# A fitted model's guesses for known or invented materials (not first-principles results)

We ran ML-r2SCAN+rVV10 on Sn(100)/hexagonal BN(0001) (remark: this method failed a lab check) and found that its separation work is 0.35 J m-2.